Estimated by a model fitted to DFT

Compound	Symmetry	System	Functional	Remark	Result
HfZrO4	Pc	Al_Zr-Sr_Hf pair, an ordered alloy	ML-predicted HSE06	shallow levels aren't counted	transition level above valence band (0/-1) 1.06 eV
m-HfO2	-	In_Hf-O_Hf complex	ML-predicted HSE06	shallow levels aren't counted	-1/-2 ionization level above the VBM 3.37 eV
alpha-Al2O3	R-3c	Cr_i-H_i complex	surrogate HSE06	shallow levels aren't counted	0/-1 charge-state transition energy above the VBM 6.35 eV
α-quartz SiO2	-	interstitial copper beside a P_Si substitution	ML-predicted HSE06	shallow levels aren't counted	transition level above valence band (0/-2) 7.15 eV